crystal & symmetry & system & theory & result \\
\hline
Hf$_{4}$ScS$_{8}$ & R$\bar{3}$m, no. 166 & - & ML-DFT (r2SCAN) & cohesive energy with spin-orbit coupling 5.86 eV/atom \\
Si$_{2}$SnSe$_{2}$O$_{12}$ & P$\bar{1}$, no. 2 & - & ML-DFT (r2SCAN) & mean longitudinal polar phonon 71.6 meV \\
Ga$_{4}$Pt$_{2}$Pd & C2/m, no. 12 & - & ML-DFT (r2SCAN) & permittivity at 633 nm (ε1) -5.9 \\
Zn$_{2}$CdCuS$_{4}$ & I$\bar{4}$2m, no. 121 & - & ML-r2SCAN shifted to the HSE06 gap & birefringence at 589 nm 0.218 \\
Ga3SbAs2 & C2 & - & ML-r2SCAN+rVV10 & electron density of states mass 0.060 m_e \\
Be3GaN3 & P63/m & - & ML-DFT (r2SCAN) & hole mass (in the ab plane) 1.57 m_e \\
Pt$_{2}$Sr$_{2}$Ba$_{3}$ & C2/m, no. 12 & - & ML-DFT (r2SCAN) & reflectance (550 nm) 48.0 % \\
Ni$_{3}$Mg$_{3}$O$_{4}$F$_{8}$ & Cmmm, no. 65 & - & ML-r2SCAN+U & distance to the next conduction band of its spin 0.14 eV \\
WHf$_{5}$C$_{6}$ & C2/m, no. 12 & - & ML-DFT (r2SCAN) & elastic constant (C66) 210.9 GPa \\
Cd$_{3}$Zn$_{8}$MgSe$_{12}$ & C2/m, no. 12 & - & ML-r2SCAN+rVV10 and r2SCAN & hole Frohlich coupling 1.03 \\
Ti2VAg & Fm-3m & - & ML-DFT (r2SCAN) & log moment slope with log volume 1.83 \\
Ga$_{3}$Zn$_{2}$Pa$_{3}$KF$_{23}$ & P$\bar{1}$, no. 2 & - & ML-DFT (r2SCAN) & distance to the next valence band 0.137 eV \\
C$_{20}$H$_{16}$Cu$_{2}$N$_{4}$O$_{21}$Ti$_{8}$ & P$\bar{1}$, no. 2 & - & ML-r2SCAN+rVV10 & gap slope with pressure -8 meV/GPa \\
Sn$_{2}$IrRhHf$_{2}$ & Pm, no. 6 & - & ML-r2SCAN shifted to the HSE06 gap & refractive index at long wavelengths 3.80 \\
PbK$_{2}$Te$_{3}$O$_{12}$ & R$\bar{3}$m, no. 166 & for T = 300 K & ML-DFT (r2SCAN) & heat capacity weighted anharmonic linewidth percent of frequency 3.67 \\
Ta$_{3}$B$_{3}$Sn$_{2}$ & I422, no. 97 & - & ML-DFT (r2SCAN) & cohesive energy with spin-orbit coupling 6.30 eV/atom \\